Properties predicted by machine learning:

[ML-r2SCAN with HSE06 band edges] BiGaTeO₆ in P312, N dopant on an O site (N_O) (remark: further charges may be stable): acceptor level (-1/0) above Ev = 1.13 eV